GaAs0.125P0.4375Sb0.4375/GaAsP (P fraction 0.4375), pseudomorphic on GaAs(001) by ML-HSE06+SOC (remark: this method failed a lab check) → CBO (GaAs0.5625P0.4375 − GaAs0.125P0.4375Sb0.4375) -0.09 eV